Approximate values from a learned model for materials that may not exist (not calculations)

We ran ML-r²SCAN+rVV10 on Sr3Al2P4 [C2/c] and found that its gap to the next-higher conduction band is 0.21 eV. We ran ML-r²SCAN+rVV10 on Pb6O10BN [Pmmn] and found that its gap to the next-higher conduction band is 0.07 eV. We ran ML-r²SCAN+rVV10 on Sr2SbO2SeI [P2_1/m] and found that its gap to the next-higher conduction band is 0.21 eV. We ran ML-r²SCAN+rVV10 on SnBa4P4 [P4_2/nmc] and found that its gap to the next-higher conduction band is 0.17 eV.